formula  space group  method  remark  result
non-crystalline Ga89In11  -  ML-r2SCAN with HSE06's shift  a learned potential made the glass; this method failed a lab check  predicted E_Tauc 1.02 eV
CaTiO3(001) (Pnma)/SiO2(01-11) (P3221) heterointerface  -  ML-r2SCAN+rVV10 with HSE06 band edges  -  VBM of CaTiO3 relative to SiO2 1.00 eV
LaGa7SnN10  P-1, No. 2  ML-HSE06 with spin-orbit coupling where it matters, averaged at 300 K, over all directions  -  average hole effective mass (HSE06) 2.25 m0
glassy Si0.54Mg0.4Y0.06O0.992N0.386  -  ML-DFT-r2SCAN  a learned potential made the glass  formation energy -2.42 eV/atom